# Approximate values from a learned model for real and hypothetical materials (not calculations)

ML-r2SCAN+rVV10 and r2SCAN run on trigonal ordered BeTe₀.₅S₀.₅ [P3m1] finished: largest clamped film e31f = 0.281 C/m²
ML-r²SCAN run on Cs3MoO3N [Pmn21] finished: largest clamped film e31f = 0.323 C/m²
ML-r²SCAN run on monoclinic AgCuFeAlSe₃S [C2] finished: largest clamped film e31f = 0.227 C/m²
ML-r²SCAN run on cubic ordered Mg₁.₅Zn₀.₅FeS₃ [P4̄3m] finished: largest clamped film e31f = 0.200 C/m²